# Surrogate-model predictions for materials that may not exist

Q: What does ML-r²SCAN give for a neutral O-site vacancy in SnMn₇O₂ in P4/mmm, No. 123 (oxygen-rich environment)?
A: The defect formation enthalpy ΔHf is 3.94 eV.

Task: estimate the ML model of a dielectric-dependent hybrid + spin-orbit coupling result for β-Al1.25In0.5Ga0.25O3/β-Al0.75Ga1.25O3 on β-Al0.5Ga1.5O3(−201) (remark: this method failed a lab check).
Answer: ΔEc (β-Al₀.₇₅Ga₁.₂₅O₃ relative to β-Al₁.₂₅In₀.₅Ga₀.₂₅O₃) 0.02 eV

Task: estimate the ML model of the study of adsorption in HSE06+D4 (starting from r2SCAN's structures) result for the GaLa₃O₆ (010) surface in Cmc2₁, No. 36.
Answer: ΔE_ads of H (HSE06-D4) 0.53 eV

Q: What does ML-r²SCAN give for Au₄Zn₉Zr₄La₂C in P-4m2, No. 115?
A: The heat of formation is -0.49 eV atom⁻¹.